Estimates for ideal, clean interfaces

tetragonal HfSiS(001) on top of tetragonal BaTiO3(100)
functional: estimated r2SCAN+rVV10
remark: this method failed a lab check: work of separation
work of interfacial separation: 0.54 J/m2

hexagonal Be(10-11) on top of cubic BaSnO3(100)
functional: estimated r2SCAN+rVV10
remark: this method failed a lab check: work of separation
work of interfacial separation: 2.58 J/m2

Cmc21 MoP2(021) on R-3m TlBiS2(10-11)
functional: estimated r2SCAN+rVV10
remark: this method failed a lab check: work of separation
work of interfacial separation: 0.99 J/m2

orthorhombic Cu2GeTe3(101) on top of tetragonal LaOF(101)
functional: estimated r2SCAN+rVV10
remark: this method failed a lab check: work of separation
work of interfacial separation: 0.77 J/m2

cubic Pd(111) on top of cubic Ag(110)
functional: estimated r2SCAN+rVV10
work of interfacial separation: 2.76 J/m2

cubic Cu(110) on top of rhombohedral PrAlO3(11-20)
functional: estimated r2SCAN+rVV10
remark: this method failed a lab check: work of separation
work of interfacial separation: 1.26 J/m2

hexagonal PtSn(10-10) on top of tetragonal Cr5B3(001)
functional: estimated r2SCAN+rVV10
work of interfacial separation: 3.2 J/m2

cubic BaO(100) on top of hexagonal PrBr3(10-11)
functional: estimated r2SCAN+rVV10
work of interfacial separation: 0.29 J/m2

P-3m1 La2O2S(0001) on Pnma PbBr2(100)
functional: estimated r2SCAN+rVV10
work of interfacial separation: 0.31 J/m2

cubic ZrIr3(100) on top of cubic PbSe(100)
functional: estimated r2SCAN+rVV10
remark: this method failed a lab check: work of separation
work of interfacial separation: 2.43 J/m2

cubic ZrIr3(110) on top of cubic Rh(110)
functional: estimated r2SCAN+rVV10
work of interfacial separation: 6.32 J/m2

tetragonal HfSiO4(101) on top of orthorhombic Sr2Nb2O7(010)
functional: estimated r2SCAN+rVV10
work of interfacial separation: 1.22 J/m2

Pm-3m TiIr3(110) on Pm-3m TlCl(110)
functional: estimated r2SCAN+rVV10
remark: this method failed a lab check: work of separation
work of interfacial separation: 1.69 J/m2

cubic Xe(111) on top of orthorhombic BaBr2(001)
functional: estimated r2SCAN+rVV10
work of interfacial separation: 0.14 J/m2

Pnma LaCrO3(100) on Pnma CaSnO3(001)
functional: estimated r2SCAN+rVV10
work of interfacial separation: 3.25 J/m2

rhombohedral RbIO3(11-20) on top of cubic MgAl2O4(110)
functional: estimated r2SCAN+rVV10
work of interfacial separation: 1.02 J/m2

R-3m As(0001) on P21/m ZrSe3(001)
functional: estimated r2SCAN+rVV10
remark: this method failed a lab check: work of separation
work of interfacial separation: 0.27 J/m2

rhombohedral PtCoO2(0001) on top of tetragonal CuInS2(103)
functional: estimated r2SCAN+rVV10
remark: this method failed a lab check: work of separation
work of interfacial separation: 3.4 J/m2

cubic ScPd3(100) on top of tetragonal RuO2(110)
functional: estimated r2SCAN+rVV10
work of interfacial separation: 3.49 J/m2

cubic V3Si(100) on top of cubic Pd(100)
functional: estimated r2SCAN+rVV10
work of interfacial separation: 4.72 J/m2

cubic AlSb(100) on top of tetragonal AlInAs2(100) [zincblende (110)]
functional: estimated r2SCAN+rVV10
work of interfacial separation: 1.34 J/m2

P6322 Ni3N(11-21) on I41/amd Sn(110)
functional: estimated r2SCAN+rVV10
work of interfacial separation: 2.73 J/m2

cubic Ir(100) on top of cubic YPtSb(100)
functional: estimated r2SCAN+rVV10
remark: this method failed a lab check: work of separation
work of interfacial separation: 3.1 J/m2

cubic RuAl(110) on top of cubic Bi2Ru2O7(110)
functional: estimated r2SCAN+rVV10
work of interfacial separation: 2.78 J/m2

tetragonal Ti5Si4(001) on top of tetragonal TaMoN(001)
functional: estimated r2SCAN+rVV10
work of interfacial separation: 2.4 J/m2

F-43m BN(100) on P-3m1 Pd3P2S8(0001)
functional: estimated r2SCAN+rVV10
work of interfacial separation: 0.52 J/m2

cubic VTc(110) on top of tetragonal Ba2OTe(001)
functional: estimated r2SCAN+rVV10
remark: this method failed a lab check: work of separation
work of interfacial separation: 1.06 J/m2

tetragonal YVO4(100) on top of tetragonal HgCdTe2(100) [zincblende (110)]
functional: estimated r2SCAN+rVV10
work of interfacial separation: 0.59 J/m2

Ama2 Sr2SnS4(100) on P2/c InNbO4(110)
functional: estimated r2SCAN+rVV10
work of interfacial separation: 0.96 J/m2

hexagonal MoP(10-10) on top of tetragonal CoSn2(100)
functional: estimated r2SCAN+rVV10
work of interfacial separation: 1.49 J/m2

cubic HfB12(110) on top of orthorhombic Li2PdO2(001)
functional: estimated r2SCAN+rVV10
remark: this method failed a lab check: work of separation
work of interfacial separation: 1.9 J/m2

hexagonal Zr5Si3(0001) on top of rhombohedral RbLuSe2(0001)
functional: estimated r2SCAN+rVV10
remark: this method failed a lab check: work of separation
work of interfacial separation: 0.81 J/m2